Machine-learning estimates, not calculations

Q: What does estimated hybrid DFT (HSE06) give for the Ag–Hf complex (AgY–HfY) in C-type Y2O3?
A: The association energy for Ag_{Y}^{0} + Hf_{Y}^{+} → (Ag_{Y}-Hf_{Y})^{+} (> 0 is attractive) is 0.26 eV.

Q: What does estimated hybrid DFT (HSE06) give for the vacancy–C complex (V_{Zr}–C_{i}) in monoclinic ZrO2?
A: The association energy for Fermi level at the host's own trapped hole's level (> 0 is attractive) is 1.33 eV.

Task: estimate the surrogate hybrid DFT (HSE06) result for the O–Sb complex (ON–SbSi) in orthorhombic Si2N2O in Cmc21, no. 36 (remark: shallow levels aren't counted).
Answer: transition level ε(0/2-) measured from the VBM 5.09 eV

Task: estimate the ML-hybrid DFT (HSE06) result for the Cd–Ti complex (CdHf–TiHf) in monoclinic HfZrO4 in Pc, no. 7 (atomically ordered alloy) (remark: shallow levels aren't counted).
Answer: acceptor ionization energy (0/-) 1.05 eV

Q: What does ML-estimated hybrid DFT (HSE06) give for the Ge–Mn complex (Ge_{Al}–Mn_{i}) in wurtzite AlN in P63mc, no. 186 (remark: shallow levels aren't counted)?
A: The transition level ε(4+/3+) measured from the VBM is 0.18 eV.

Q: What does ML-estimated hybrid DFT (HSE06) give for Pd_{i} migration in zinc blende GaP in F-43m, no. 216 (charge state 0)?
A: The migration barrier is 0.46 eV.

Q: What does ML-predicted hybrid DFT (HSE06) give for In on Si's site next to Pd on Si's site in diamond cubic Si in Fd-3m?
A: The association energy for In_{Si}^{0} + Pd_{Si}^{+} → (In_{Si}-Pd_{Si})^{+} (> 0 is attractive) is 1.31 eV.

Q: What does ML-predicted hybrid DFT (HSE06) give for the Ca–F complex (Ca_{In}–F_{i}) in monoclinic InGaZnO4 in P2/m, no. 10 (atomically ordered alloy)?
A: The association energy for Fermi level at the valence band maximum (> 0 is attractive) is 0.88 eV.

Task: estimate the ML-estimated hybrid DFT (HSE06) result for the Al–Bi complex (AlSi–BiC) in 4H-SiC in P63mc, no. 186 (remark: shallow levels aren't counted).
Answer: transition level ε(+/0) measured from the VBM 0.96 eV

Q: What does ML-estimated hybrid DFT (HSE06) give for the Sc–Sn complex (ScGe–SnGe) in alpha-quartz GeO2 in P3121, no. 152 (remark: shallow levels aren't counted)?
A: The acceptor ionization energy (0/-) is 1.8 eV.

Task: estimate the ML-predicted hybrid DFT (HSE06) result for C_{i} migration in hexagonal La2O3 in P-3m1, no. 164 (charge state +2).
Answer: migration barrier 1.44 eV

Task: estimate the ML-predicted DFT (r2SCAN) result for Pd_{i} migration in β-Ga2O3 in C2/m, no. 12 (charge state +3).
Answer: migration barrier 0.98 eV